{"compound": "Pt2LaSn", "space_group": "P63/mmc", "system": "neutral Pt vacancy, Pt-rich", "method": "ML-r2SCAN", "energy of formation [eV]": 1.21}
{"compound": "trigonal C12H28Sn12O2", "space_group": "P3m1, no. 156", "method": "ML-r2SCAN+rVV10", "heat of formation [eV/atom]": -0.10}
{"compound": "tetragonal Cs2F5OV", "space_group": "I4mm, no. 107", "method": "ML-r2SCAN", "estimated bandgap energy [eV]": 3.30}
{"compound": "As53Ge9Te38 glass", "method": "ML-r2SCAN with HSE06's shift", "remark": "a learned potential made the glass; this method failed a lab check", "estimated Tauc bandgap Eg [eV]": 0.71}
{"compound": "LaIr2 in contact with GaSb(001)", "method": "ML-r2SCAN", "interface energy [J m⁻²]": 0.20}
{"compound": "trigonal Li3P2Sr", "space_group": "P-3m1, no. 164", "method": "ML-r2SCAN", "high-frequency dielectric constant ε∞ (r2SCAN)": 6.96}
{"compound": "Sr2AcSbO6", "space_group": "Fm-3m", "method": "ML-r2SCAN", "remark": "without LO-TO splitting", "top zone-centre optical mode [cm-1]": 742}
{"compound": "La0.49Hf0.23Mg0.21Al0.07O1.51 glass", "method": "ML-r2SCAN+rVV10", "remark": "a learned potential made the glass", "formation energy [eV/atom]": -3.55}
{"compound": "Sc3Se", "space_group": "Pnma", "system": "(210) surface", "method": "ML-r2SCAN", "surface energy per unit area [J m⁻²]": 1.13}
{"compound": "Rb9ZnCdCl3O5", "space_group": "P-1", "method": "ML-HSE06", "estimated bandgap energy [eV]": 2.92}
{"compound": "glassy P9Si13Zr78", "method": "ML-r2SCAN", "remark": "a learned potential made the glass", "formation energy [eV/atom]": -0.46}
{"compound": "SrO(100) on a Bi2MgO6(110) substrate", "method": "ML-r2SCAN+rVV10 with HSE06 band edges", "valence band offset Ev(SrO) − Ev(Bi2MgO6) [eV]": 0.88}
{"compound": "cubic Fe12Y", "space_group": "Fm-3m, no. 225", "system": "(311) facet", "method": "ML-r2SCAN", "work function [eV]": 3.82}
{"compound": "B0.4Si0.34Sr0.26O1.54 glass", "method": "ML-r2SCAN+rVV10", "remark": "a learned potential made the glass", "material density [g cm⁻³]": 2.93}
{"compound": "orthorhombic BiLuO3", "space_group": "Pnma, no. 62", "system": "evaluated at temperature T = 300 K", "method": "ML-r2SCAN+U", "κL (isotopically pure) [W/(m K)]": 4.3}
{"compound": "glassy Co28Fe53P15W4", "method": "ML-r2SCAN", "remark": "a learned potential made the glass", "material density [g cm⁻³]": 8.25}